Estimates, from a fitted model

Columns: ML-estimated total thermal conductivity [W/(m K)]; ML-estimated enthalpy of formation [eV/atom]; ML-estimated Debye characteristic temperature [K]; ML-estimated volume modulus [GPa]; ML-estimated highest optical phonon frequency [cm⁻¹]
YBeOF3 = 6.1 -4.00 520 115 793
Bi$_2$ZnS$_4$ (No. 82) = 0.89 -0.50 204 35.7 330
Al2Ti3Co3O12 = 3.12 -2.74 640 176 798
RbYSn$_2$O$_6$ = 4.17 -2.50 505 153 757
Fd-3m FeAl2S4 = 2.48 -1.14 413 85 477
Pa-3 GaSe2 = 1.96 -0.61 215 32.0 294
Ba$_2$YNi$_{0.75}$Cu$_{2.25}$O$_{6.85}$ = 3.48 -2.21 394 111 607
Fe$_{0.96}$Sc$_{0.04}$NiO$_2$ = 7.8 -1.43 486 167 548